Rough figures, taken from calculations and perturbed at random

approximate HSE06 predicts that Mg on Ti's site next to Y on Ti's site in anatase TiO2 has a transition level above valence band (-1/-3) of 1.42 eV.
approximate HSE06 gives a complex of Al substituting for Mg and a vacancy on the Mg site in rock-salt MgO a 0/-1 charge-state transition energy above the VBM of 0.46 eV.
approximate HSE06 gives Ti at a site normally held by Hf immediately neighbouring a vacancy on the Hf sublattice in hafnon, HfSiO4 a transition level above valence band (0/-2) of 1.69 eV.
approximate HSE06 predicts that a nearest-neighbor pair of tin in place of one silicon atom and substitutional gallium on the silicon sublattice in low quartz (SiO2) has a ε(0/-1) above the valence band maximum of 1.6 eV.
approximate HSE06 predicts that a single F atom replacing O directly beside one F atom in an interstitial position in monoclinic ZrO2 (remark: F_O–F_i can rearrange into a lower defect) has a ε(0/-1) above the valence band maximum of 5.69 eV.
approximate HSE06 predicts that Ge on La's site next to N on O's site in hexagonal La2O3 (space group P-3m1) (remark: Ge_La–N_O(+8) may not be converged; Ge_La–N_O(+6) may not be converged) has a ε(+8/+6) referenced to the valence band edge of 0.17 eV.
approximate HSE06 predicts that a La atom occupying a Ca site in cubic CaF2 (remark: the host may rearrange around La_Ca(-1)) has a transition level above valence band (0/-1) of 9 eV.
approximate HSE06 predicts that F at a site normally held by O as a nearest neighbour of the Al monovacancy in α-Al2O3 (remark: the host may rearrange around F_O–v_Al(+1)) has a thermodynamic charge transition level (+1/0) from the valence band of 1.12 eV.
approximate HSE06 gives a P atom occupying a Ge site beside C on the Si site in SiGe, ordered as zinc blende (the real alloy is random) (remark: C_Si–P_Ge(+1) can rearrange into a lower defect; C_Si–P_Ge(0) can rearrange into a lower defect) a E(+1/0) − E_VBM of 0.52 eV.
approximate HSE06 gives Ba on the Hf site in monoclinic HfO2 (space group P21/c) (remark: the host may rearrange around Ba_Hf(0)) a transition level above valence band (0/-2) of 1.54 eV.
approximate HSE06 gives Mg occupying one In site directly beside the P vacancy in zinc-blende InP an energy of the +2/0 transition above the valence band top of 0.4 eV.
approximate HSE06 predicts that the nearest-neighbour configuration of a single Mg atom replacing Zn and the N-on-O substitution in wurtzite ZnO (remark: the host may rearrange around Mg_Zn–N_O(+3)) has a position of the +3/0 level above the VBM of 0.44 eV.
approximate HSE06 predicts that a complex of N occupying one C site and F on the C sublattice at nearest-neighbour separation in 4H-SiC has a ε(+2/0) referenced to the valence band edge of 2.53 eV.
approximate HSE06 predicts that a nearest-neighbor pair of the indium vacancy and lithium replacing a zinc atom in InGaZnO4 (space group P2/m) (an ordered alloy) (remark: Li_Zn–v_In(0) can rearrange into a lower defect; the host may rearrange around Li_Zn–v_In(0); the host may rearrange around Li_Zn–v_In(-1); Li_Zn–v_In can rearrange into a lower defect) has a transition level above valence band (0/-1) of 1.23 eV.
approximate HSE06 gives the 1NN complex of a single Ca atom replacing Ga with B occupying one Ga site in hexagonal GaN a ε(+1/0) above the valence band maximum of -0.03 eV.
approximate HSE06 predicts that N at an O site beside In replacing a Ga atom in β-Ga2O3 (remark: In_Ga–N_O(+5) can rearrange into a lower defect; the host may rearrange around In_Ga–N_O(+5); In_Ga–N_O(+5) may not be converged; In_Ga–N_O(+4) can rearrange into a lower defect; In_Ga–N_O(+4) has rearranged away from the named sites; In_Ga–N_O(+4) may not be converged; the host may rearrange around In_Ga–N_O(+4)) has a +5/+4 charge-state transition energy above the VBM of 0.48 eV.
approximate HSE06 gives substitutional Si on the N site as a nearest neighbour of one Mg atom in place of a host Si atom in β-Si3N4 a -1/-2 level, VBM-referenced of 3.96 eV.